* NaZnAsS4 (space group I-4), (100) surface, from the bulk band edges: ML-HSE06 ionisation energy 7.08 eV
* RhPtTiZr₂LaCa₂ (space group P4/mmm): ML-r2SCAN estimated bandgap energy 0.00 eV